Machine-learning estimates for known or invented materials:

Y₂CoRhO₆ (P2₁/c)
functional: ML-r²SCAN+U
hole mass: 3.3 m_e

monolayer Bi2Te3 on Tl(0001)
functional: ML-r²SCAN+rVV10
unrelaxed work of separation: 0.49 J/m²

InTeBr bilayer
functional: ML-r²SCAN+rVV10
remark: this method failed a lab check
work of separation: 0.203 J/m²

tetragonal TiAl (001) contact on cubic HoAuSn (110)
functional: ML-r²SCAN+rVV10 with HSE06 band edges
remark: this method failed a lab check; 4f levels left out
electron barrier: 0.13 eV